Values estimated by a neural network:

CeNiRhAs2 (space group I-43m) | ML-DFT (r2SCAN) | daylight through a 10 nm film: 28.4 %
W6AuTe (space group Pm-3) | ML-DFT (r2SCAN) | states at Fermi level: 0.548 per eV per atom
GaPdPt2Rh2 (space group P3m1) | ML-DFT (r2SCAN) | elastic constant (C13): 156 GPa
Li2NbSrTa (space group I-4m2) | ML-DFT (r2SCAN) | predicted band gap with spin-orbit coupling: 0.00 eV
Au4SbAs2 (space group I-42d) | ML-r2SCAN+rVV10 | states at the Fermi level: 0.385 per eV per atom
ZrF (space group R-3m) | ML-r2SCAN+rVV10 | absorption of a small sphere in water (700 to 1350 nm): 3.40 μm²/μm³
Ni4Pt5Be (space group P4/mmm) | ML-DFT (r2SCAN) | interband ε2 (1 eV): 38.8
SrLaScTe4 (space group P2/m) | ML-r2SCAN+rVV10 | Debye temperature: 202 K